Estimates for ideal, clean interfaces

[ML-predicted r2SCAN+rVV10] LaCuO₃(101̄4) (R3̄c)/CdP₂(100) (Pna2₁) interface (remark: this method failed a lab check: work of separation): ideal work of separation (W_sep) = 1.6 J/m^2
[ML-predicted r2SCAN+rVV10] Mg(101̄0) (P6₃/mmc)/Pd(100) (Fm3̄m) interface: ideal work of separation (W_sep) = 4 J/m^2
[ML-predicted r2SCAN+rVV10] Co₂B(101) (I4/mcm)/CoSn₂(101) (I4/mcm) interface: ideal work of separation (W_sep) = 2.9 J/m^2
[ML-predicted r2SCAN+rVV10] Pm-3m ZrRu(110) on Fd-3m YRh2(110): ideal work of separation (W_sep) = 3.8 J/m^2
[ML-predicted r2SCAN+rVV10] SiC(110) (F4̄3m)/CaI₂(0001) (P3̄m1) interface: ideal work of separation (W_sep) = 0.2 J/m^2
[ML-predicted r2SCAN+rVV10] P6/mmm CoSn(0001) on P6/mmm SrPd5(0001): ideal work of separation (W_sep) = 3.9 J/m^2
[ML-predicted r2SCAN+rVV10] TeO₃(123̄2) (R3̄c)/La₂O₂Te(103) (I4/mmm) interface: ideal work of separation (W_sep) = 1.6 J/m^2
[ML-predicted r2SCAN+rVV10] Pt₃Si(101̄) (C2/m)/Si₃Ge(112) (P4̄m2) [diamond structure (110)] interface (remark: this method failed a lab check: work of separation): ideal work of separation (W_sep) = 3.1 J/m^2
[ML-predicted r2SCAN+rVV10] SrHg(100) (Pm3̄m)/Ba₂TiO₄(001) (P2₁/c) interface (remark: this method failed a lab check: work of separation): ideal work of separation (W_sep) = 0.8 J/m^2
[ML-predicted r2SCAN+rVV10] CoGa₃(001) (P4₂/mnm)/SrZrO₃(100) (Pm3̄m) interface (remark: this method failed a lab check: work of separation): ideal work of separation (W_sep) = 1.5 J/m^2
[ML-predicted r2SCAN+rVV10] Ni₃C(101̄4) (R3̄c)/Ba₂ZnAs₂(010) (Ibam) interface (remark: this method failed a lab check: work of separation): ideal work of separation (W_sep) = 1.8 J/m^2
[ML-predicted r2SCAN+rVV10] Fd-3m Fe3O4(110) on Im-3m Na(110): ideal work of separation (W_sep) = 1.5 J/m^2